Machine-learning estimates, not calculations

[surrogate HSE] monoclinic HfO2 (space group P21/c), Mo on Hf's site next to Y on Hf's site (remark: shallow levels aren't counted): transition level above valence band (0/-1) = 3.48 eV
[surrogate HSE] diamond cubic Si (space group Fd-3m), Al on Si's site next to Ga on Si's site (remark: shallow levels aren't counted): transition level above valence band (0/-1) = 0.41 eV
[ML-estimated HSE] 4H-SiC (space group P63mc), interstitial Cr next to interstitial Cu (remark: shallow levels aren't counted): transition level above valence band (+1/0) = 2.27 eV
[surrogate HSE] monoclinic gallium oxide, (N_O–As_Ga) defect complex (remark: shallow levels aren't counted): transition level above valence band (+1/-1) = 3.67 eV